# Output of a DFT surrogate (not calculations)

Q: What does ML-r2SCAN+rVV10 with HSE06 band edges give for the cubic ZrIr₃ (110)/hexagonal GaN (101̄0) contact (remark: this method failed a lab check)?
A: The p-type Schottky barrier is 1.85 eV.